Machine-learning estimates, not calculations

Within surrogate r2SCAN+rVV10, LuMg (100) grown on CaGe2O5 (010) (remark: this method failed a lab check: work of separation) is found to have an ideal work of separation of 2.2 J m⁻².
TbAsO4 (110) grown on CsN3 (101) was studied in surrogate r2SCAN+rVV10, where its ideal work of separation equals 0.8 J m⁻².
Within surrogate r2SCAN+rVV10, Ba2ZrS4 (001) grown on AgCoO2 (0001) is found to have an ideal work of separation of 1.4 J m⁻².
Within surrogate r2SCAN+rVV10, Ni2Si (101) grown on Nb5B6 (010) is found to have an ideal work of separation of 4.7 J m⁻².
Within surrogate r2SCAN+rVV10, NbP (103) grown on PmPo (100) is found to have an ideal work of separation of 1.5 J m⁻².
SnSe (100) (Pnma) grown on Sb2TeSe2 (0001) was studied in surrogate r2SCAN+rVV10, where its ideal work of separation equals 0.3 J m⁻².
Within surrogate r2SCAN+rVV10, Fm-3m ScS(100) on P63/mmc Ti(0001) is found to have an ideal work of separation of 2.3 J m⁻².
Within surrogate r2SCAN+rVV10, P42/n Hf3Ge(100) on Pnma IrGe(011) is found to have an ideal work of separation of 4.2 J m⁻².
Within surrogate r2SCAN+rVV10, LiC (011) grown on ZnF2 (100) is found to have an ideal work of separation of 0.7 J m⁻².
CdCl2 (0001) grown on GaAsO4 (0001) was studied in surrogate r2SCAN+rVV10, where its ideal work of separation equals 0.3 J m⁻².
Within surrogate r2SCAN+rVV10, LiPd (0001) grown on ZrSi (001) is found to have an ideal work of separation of 3.4 J m⁻².
Within surrogate r2SCAN+rVV10, Fddd TiSi2(111) on P4/mbm V3B2(100) is found to have an ideal work of separation of 4.6 J m⁻².
Within surrogate r2SCAN+rVV10, W (110) in contact with Na2O (111) (antifluorite structure) (remark: this method failed a lab check: a work of adhesion's change between two substrates) is found to have an ideal work of separation of 0.5 J m⁻².
Within surrogate r2SCAN+rVV10, P4/nmm LaCuOS(102) on R-3m NaLuS2(10-14) is found to have an ideal work of separation of 1.1 J m⁻².
Within surrogate r2SCAN+rVV10, HfS2 (0001) grown on Li3As (0001) is found to have an ideal work of separation of 0.5 J m⁻².
P-421c Pd4S(100) on I4/mmm Y2BiO2(101) was studied in surrogate r2SCAN+rVV10, where its ideal work of separation equals 2 J m⁻².